# Surrogate-model predictions (not first-principles results)

When cobalt dissolved at low concentration in Ag is calculated with ML-DFT (r2SCAN), the heat of solution from its element is 1.19 eV. We ran ML-DFT (r2SCAN) on arsenic dissolved at low concentration in Pt in P6₃/mmc and found that its heat of solution from its element is 0.02 eV. We ran ML-DFT (r2SCAN) on magnesium dissolved at low concentration in Pd in I4₁/amd and found that its heat of solution from its element is -2.17 eV. We ran ML-DFT (r2SCAN) on oxygen dissolved at low concentration in Nb and found that its heat of solution from its element is -2.83 eV.